Machine-learned estimates follow: all values approximate what the named method would give, and none is a calculation or measurement. Some random noise has been added.

For Ga at a site normally held by Ge located at the Ge(111)/PtGe2 boundary (remark: an idealized interface), the ML-predicted r2SCAN segregation energy per dopant atom is about -0.3 eV.
Entry for an interface holding C at 1.14 monolayer coverage between Sb(0001) and rock salt-type NaCl(001) (remark: this method failed a lab check: a work of adhesion's change between two substrates): ML-predicted r2SCAN+rVV10 relaxed separation work = about 0.3 J/m2.
For the best-site segregation energy for one C atom in place of a host Si atom at the interface of TiCr2 on Si(111) (remark: an idealized interface), the ML-predicted r2SCAN value is -0.5 eV.
In ML-predicted HSE06, the defect-pair binding energy associated with the P-on-Mo substitution with an extra Hf atom on the monolayer as its nearest neighbour in monolayer MoSe2 (remark: all defects neutral) is 4.1 eV.
The ML-predicted HSE06 functional places the pair binding energy (energy of the isolated neutral defects minus that of the neutral pair) for one Co atom in an interstitial position with O on the Te sublattice as its nearest neighbour in CdTe at 1.0 eV.
For the neutral binding energy (referenced to the two isolated neutral defects, positive if pairing is favoured) of the first-neighbour pair formed by an interstitial Ti atom and one As atom in place of a host O atom in SnO, ML-predicted HSE06 yields about 0.98 eV.
What does ML-predicted HSE06 give for the incremental binding energy (separate cluster and interstitial minus the combined complex, all neutral) of a single Mo interstitial added to the dopant-decorated vacancy Zn3V in Si? about 2.3 eV.
If you need the relaxed adhesion energy (work per area to split the interface, minimized over which surface keeps the impurity) for the Pd(001)/ζ-Fe2N-type W2C(111) junction incorporating H at a dose of 5.1e14 cm^-2 (remark: this method has passed no lab check, and failed one on pairs that react), ML-predicted r2SCAN+rVV10 gives 3.58 J/m².
[ML-predicted HSE06] The pairing energy (isolated neutral defects minus neutral pair, positive if bound) for the V_Si defect immediately neighbouring Cd at a site normally held by Si in SiC (F-43m) is 0.76 eV.
The segregation energy (energy change on moving the dopant from inside the semiconductor to its most stable interface site) for the Ta5Si3 (relaxed from COD 1528331)/Si(111) interface with N on a host lattice site (remark: an idealized interface), according to ML-predicted r2SCAN, is about -2.9 eV.
With the ML-predicted r2SCAN functional, the impurity-modified work of separation for Fe(110) on Pd-ended delafossite-type PdCoO2(0001) with B at a dose of 5.8e14 cm^-2 between them (remark: not checked against measurements) works out to 4.8 J/m2.
Density functional theory with ML-predicted r2SCAN puts the work of adhesion (energy per area to part the interface into relaxed surfaces, leaving the impurity where the energy is lower) for an interface holding 2.0 Mn atoms per square nanometre between Pd(111) and Mo2C(111) (ζ-Fe2N structure) (remark: not checked against measurements) at about 3.5 J/m2.
Entry for the 1NN complex of one Be atom in place of a host Te atom with an extra Pd atom on the monolayer in monolayer MoTe2: ML-predicted HSE06 complex binding energy (sum of the two neutral formation energies minus that of the neutral pair) = 2.4 eV.
Method: ML-predicted HSE06; property: binding energy (energy released when two neutral defects form a neutral pair); structure: a pair of adjacent defects in La2O3 comprising the Cl_i defect and an interstitial Al atom; value: 4.3 eV.
Q: What is the ML-predicted HSE06 pair stabilization energy (energy saved by combining two neutral defects into a neutral complex) for Mn at an interstitial site immediately neighbouring a single Sc interstitial in cuprite Cu2O? A: about 2.5 eV.
The segregation energy obtained with ML-predicted r2SCAN for interstitial H at the interface of Rh2Ge on Ge(111) (remark: an idealized interface) is -1.4 eV.
ML-predicted HSE06 | the nearest-neighbour configuration of an interstitial Cl atom and the C-on-S substitution in MoS2 (P63/mmc) | pair binding energy (neutral charge states, negative if unbound) | 3.3 eV
ML-predicted HSE06 predicts the defect binding energy (pair and separate parts all uncharged, positive means bound) for the first-neighbour pair formed by the S_i defect and O substituting for Si in Si (Fd-3m) to be 2.8 eV.
